an ML model of a dielectric-dependent hybrid with spin–orbit coupling gives PbGe0.25Hf0.75O3/SrSnO3 on LaScO3(001) (remark: this method failed a lab check) an electron barrier from PbHf0.75Ge0.25O3 into SrSnO3 of -0.44 eV.